Estimates, from a fitted model

Columns: ML-estimated bandgap [eV]; ML-estimated atomic volume [Å³]; ML-estimated thermal conductivity [W/(m K)]; ML-estimated elastic modulus [gigapascals]
PrBiO3: 2.70 16.04 1.27 100
ZnIn1.6Ga0.4Se4: 1.98 26.1 2.34 54
YbTa2LaO8: 4.32 12.73 3.11 200
HoCr0.4Al0.6O3: 3.82 10.71 3.06 270
Sr1.2Ba1.8Sc2O6: 4.80 15.79 1.97 140
Ba3Co2O6: 1.04 15.59 1.66 110
HIn(IO3)4: 4.09 14.60 1.14 42
SeBr5N3O4: 2.64 23.0 1.13 14
Cs2Sn3MgS8: 2.61 29.1 0.77 31
Cd0.97Al0.03O: 2.64 13.05 6.3 120
AlAgSiSe4: 2.90 24.0 0.71 52
K2SiP2: 1.96 27.0 2.31 30
CaGe0.9Si0.1O3: 4.87 11.79 3.43 180
Ca4Zn6Si6Cl2O21: 5.45 13.37 2.00 90
P2Ru0.92N0.08: 0.90 14.28 19.7 330
lithium hafnate (Li2HfO3): 5.85 10.23 3.88 170